Machine-learning estimates, not calculations

germanium, diffusion of interstitial vanadium, q = 0 / ML-r2SCAN / migration barrier 0.93 eV
corundum alumina (R-3c, #167), diffusion of interstitial cobalt, q = 0 / ML-predicted HSE06 / migration barrier 1.72 eV